Estimates, from a fitted model

Inset: Rb2KGa0.25Fe0.75F6 (Fm-3m); ML-estimated bandgap = 3.64 eV.
Recall that the ML-estimated linear thermal expansion coefficient of Fe3.6Au0.4 is 9.3 10⁻⁶/K.
The ML-estimated Poisson ratio of Mo4HfC4N is on the order of 0.34.
"Yb2Pd2Pb","ML-estimated polycrystalline Young's modulus","74 GPa"